Estimated by a model fitted to DFT

[surrogate r2SCAN+rVV10] Fm-3m Cu(100) on Fd-3m LuIr2(110): work of separation = 3.97 J/m²
[surrogate r2SCAN+rVV10] Mg(0001) coating on CoSi₂(110) (fluorite type) (remark: this method has passed no lab check, and failed one on pairs that react): work of separation = 2.19 J/m²
[surrogate r2SCAN+rVV10] Pm-3m HfIr3(100) on Fd-3m HfMo2(100): work of separation = 6.26 J/m²
[surrogate r2SCAN+rVV10] Fm-3m Cu(100) on Pm-3m ThRh3(100): work of separation = 4 J/m²
[surrogate r2SCAN+rVV10] tetragonal Hf₂Si(101)/rhombohedral RbHoO₂(101̄4) (remark: this method failed a lab check: work of separation): work of separation = 1.49 J/m²
[surrogate r2SCAN+rVV10] orthorhombic PdGe(111)/tetragonal NbPd₃(101): work of separation = 3.59 J/m²
[surrogate r2SCAN+rVV10] trigonal La₂O₂Se(011̄1)/orthorhombic KO(110): work of separation = 0.67 J/m²
[surrogate r2SCAN+rVV10] cubic SnTe(100)/cubic GaSb(100): work of separation = 0.73 J/m²